Compound & Symmetry & Functional & Root mean square (RMS) electron velocity on the Fermi surface [×10⁵ m/s] \\
\hline
As3 Sb1 Y1 Zr4 & P$\bar{3}$m1 & ML-DFT-r2SCAN & 4.01 \\
As1 Eu1 Ge1 Ni2 & R$\bar{3}$m & ML-DFT-r2SCAN & 3.04 \\
CaAuZn intermetallic & Imm2 & ML-DFT-r2SCAN & 6.12 \\
calcium yttrium zirconium nitride CaYZr$_8$N$_{12}$ & Cm & ML-r2SCAN+rVV10 & 4.82 \\
RhAuIn$_2$ intermetallic & P$\bar{3}$m1 & ML-DFT-r2SCAN & 8.9 \\
Ni1 Pd2 Sb1 & Pmmn & ML-DFT-r2SCAN & 5.02 \\
MgTi2Pt & P4/mmm & ML-DFT-r2SCAN & 3.77 \\
strontium cobalt silicide Sr$_2$Co$_{12}$Si$_7$ & C2/m & ML-DFT-r2SCAN & 2.08 \\